Estimates from a network trained on simulations for possibly hypothetical materials (not simulated directly)

Ag1 Cu1 In2 S4 (I$\bar{4}$, tetragonal)
functional: ML-r²SCAN+rVV10
phonon contribution to the Helmholtz free energy (T = 600 K): -165 meV/atom

Fe1 Ni1 Sb2 Ti2 (I$\bar{4}$2d, tetragonal)
functional: ML-LAK
largest atomic magnetic moment: 0.9 μB

Ag2 Ir12 Mn1 S6 Si6 (P3m1, trigonal)
functional: ML-DFT-r2SCAN
ε$_2$^inter(2 eV): 14

B2 Ni1 O21 Sm2 V10 (Cmce, orthorhombic)
functional: ML-r²SCAN+U
elastic tensor component C$_{33}$: 310 GPa